| formula | theory | remark | electron barrier from the first layer into the second [eV] |
|---|---|---|---|
| lead titanate/Ba0.5Ca0.5SnO3 interface on GdScO3(001) | an ML model of a dielectric-dependent hybrid + spin-orbit coupling | this method failed a lab check | 0.1 |